Machine-learning estimates, not calculations

| Compound | Symmetry | Case | Method | Remark | Result |
|---|---|---|---|---|---|
| Si-I | - | Ag_Si-Mg_Si pair | ML-estimated HSE06 | - | neutral complex dissociation energy 2.11 eV |
| zircon-type ZrSiO4 | - | complex of substitutional copper on the zirconium sublattice and a Cr_i interstitial | ML-estimated HSE06 | shallow levels aren't counted | +1/0 charge-state transition energy above the VBM 2.26 eV |
| rock-salt MgO | - | one In atom in place of a host Mg atom with an empty O lattice site as its nearest neighbour | surrogate HSE06 | - | energy lowering upon pairing, In_Mg(+1) + v_O(+2) → In_Mg–v_O(+3) -1.09 eV |
| wurtzite AlN | P63mc | nearest-neighbour pair of the C-on-N substitution and Zn at a site normally held by Al | ML-predicted HSE06 | - | binding energy for all-neutral constituents 1.06 eV |
| quartz-type GeO2 | - | complex of an extra, interstitial Fe atom and interstitial Na | ML-estimated HSE06 | shallow levels aren't counted | E(+3/+2) − E_VBM 1.44 eV |
| β-Ga2O3 | C2/m | S on the O site paired with a K interstitial | ML-estimated HSE06 | shallow levels aren't counted | ε(+3/+1) measured down from the conduction band edge 2.89 eV |
| Si2N2O | Cmc21 | K in place of one Si atom next to P on the Si site | ML-predicted HSE06 | - | binding energy (positive if they attract) (K_Si(-3) + P_Si(+1) → K_Si–P_Si(-2)) 2.57 eV |
| bulk hexagonal BN | - | Ge substituting for B and a single C interstitial on neighbouring sites | surrogate HSE06 | shallow levels aren't counted | 0/-1 level, VBM-referenced 2.92 eV |
| wurtzite GaN | - | Mg at a site normally held by Ga immediately neighbouring As substituting for Ga | estimated HSE06 | - | energy lowering upon pairing, As_Ga(+2) + Mg_Ga(-1) → As_Ga–Mg_Ga(+1) 1.03 eV |
| HfZrO4 | Pc | Ga_Zr-Ge_Hf complex, an ordered alloy | ML-estimated HSE06 | shallow levels aren't counted | ε(+1/0) − E_V 0.72 eV |
| tungstenite (WS2) | P63/mmc | Br on S's site next to Y on W's site | surrogate HSE06 | shallow levels aren't counted | ε(0/-1) measured down from the conduction band edge 1.21 eV |
| BeO | P63mc | Y hopping via vacancies, wurtzite, on Be's site, paired with a vacancy of Be, charge -1 | ML-estimated HSE06 | - | rate-limiting migration barrier 2.45 eV |
| germanium | - | S in place of one Ge atom next to a C_i interstitial | estimated HSE06 | - | association energy for S_Ge(+1) + C_i(0) → S_Ge–C_i(+1) 1.7 eV |
| α-Al2O3 | - | nearest-neighbour configuration of a single Ga atom replacing O and the Ge_Al substitutional defect | estimated HSE06 | - | binding energy (attraction positive) for Ga_O(-2) + Ge_Al(-1) → Ga_O–Ge_Al(-3) 0.68 eV |
| In0.5Ga0.5As, with In and Ga in alternate (001) planes (the real alloy is mostly random) | - | S on As's site next to Zr on Ga's site | ML-HSE06 | - | binding energy for all-neutral constituents 0.02 eV |
| fcc Pt | - | P_Pt–V_Pt pair | estimated r2SCAN | - | migration energy 0.69 eV |
| alpha-quartz SiO2 | P3221 | nearest-neighbor pair of Na in place of one Si atom and Cu substituting for Si | estimated HSE06 | - | binding energy (positive if they attract) (Cu_Si(0) + Na_Si(+1) → Cu_Si–Na_Si(+1)) 2.82 eV |
| 2H-WSe2 | P63/mmc | Si substituting for W and one Mo atom in place of a host W atom side by side | ML-HSE06 | shallow levels aren't counted | CBM-referenced depth of ε(0/-1) 1.03 eV |
| rutile TiO2 | - | interstitial Fe next to interstitial Mn | ML-estimated HSE06 | - | binding energy, neutral complex from neutral partners 0.29 eV |
| monoclinic HfO2 | - | substitutional Nb on the Hf site with one Ti atom in place of a host Hf atom as its nearest neighbour | ML-predicted HSE06 | shallow levels aren't counted | position of the +2/+1 level above the VBM 0.13 eV |
| bixbyite Sc2O3 | - | Sn substituting for Sc as a nearest neighbour of one F atom in an interstitial position | ML-estimated HSE06 | shallow levels aren't counted | ε(+2/+1) above the valence band maximum 0.26 eV |
| rock-salt TaC | - | vacancy-assisted In on C sites (with V_C) | ML-r2SCAN | - | migration barrier 4.53 eV |
| zinc-blende ZnTe | - | Y on the Zn sublattice adjacent to P substituting for Te | estimated HSE06 | - | binding energy for all-neutral constituents 2.89 eV |
| zinc-blende GaAs | F-43m | Hf_Ga substitutional defect in the first coordination shell of the H interstitial | estimated HSE06 | - | binding energy, neutral complex from neutral partners 1.74 eV |